Machine-learning estimates, not calculations

3C-carborundum [F-43m], beryllium–oxygen complex (Be(Si)–O(i)) / estimated HSE / E_bind for Be(Si)[0] + O(i)[0] → (Be(Si)–O(i))[0] (energy released on pairing) 2.08 eV
alpha-quartz SiO2 [P3221], C on Si's site next to Ca on Si's site / ML-HSE / E_bind for C(Si)[0] + Ca(Si)[0] → (C(Si)–Ca(Si))[0] (energy released on pairing) 1.72 eV
baddeleyite-type hafnium dioxide, silicon–vacancy complex (Si(O)–V(Hf)) / surrogate HSE / E_bind for Fermi level at the host's own trapped hole's level (energy released on pairing) 3.48 eV
gallium(III) nitride, silver–carbon complex (Ag(Ga)–C(N)) / ML-estimated HSE / E_bind for neutral pair from neutral constituents (energy released on pairing) 1.14 eV
alpha-aluminium oxide [R-3c], silicon–yttrium complex (Si(O)–Y(Al)) / ML-predicted HSE / E_bind for Si(O)[2−] + Y(Al)[0] → (Si(O)–Y(Al))[2−] (energy released on pairing) 0.54 eV
aluminium nitride, zirconium–chromium complex (Zr(Al)–Cr(i)) / ML-estimated HSE / E_bind for neutral pair from neutral constituents (energy released on pairing) 1.21 eV
monoclinic zirconium oxide, phosphorus–sulfur complex (P(Zr)–S(O)) / ML-HSE / E_bind for P(Zr)[3−] + S(O)[0] → (P(Zr)–S(O))[3−] (energy released on pairing) 1.3 eV
cuprite (dicopper oxide), gallium–nickel complex (Ga(Cu)–Ni(i)) / surrogate HSE / E_bind for neutral pair from neutral constituents (energy released on pairing) 0.21 eV
elemental silicon, aluminum–nitrogen complex (Al(Si)–N(i)) / surrogate HSE / E_bind for Al(Si)[−] + N(i)[+] → (Al(Si)–N(i))[0] (energy released on pairing) 1.15 eV
β-Si3N4 [P63/m], In on Si's site next to Mg on Si's site / ML-predicted HSE / E_bind for Fermi level at the valence band maximum (energy released on pairing) 0.86 eV
hafnium orthosilicate [I4_1/amd], aluminum–boron complex (Al(Si)–B(Hf)) / ML-HSE / E_bind for Al(Si)[−] + B(Hf)[−] → (Al(Si)–B(Hf))[2−] (energy released on pairing) 0.15 eV
β-gallia, fluorine–nickel complex (F(O)–Ni(Ga)) / surrogate HSE / E_bind for F(O)[+] + Ni(Ga)[−] → (F(O)–Ni(Ga))[0] (energy released on pairing) 0.83 eV